ML estimates for materials that may not exist (not calculations)

With ML-r2SCAN+U+rVV10, we obtain for VCaTlCl6 (space group P312) a formation energy per atom of -1.80 eV atom⁻¹.
With ML-r2SCAN+rVV10, we obtain for ArScBiPd (space group F-43m) a formation energy per atom of -0.63 eV atom⁻¹.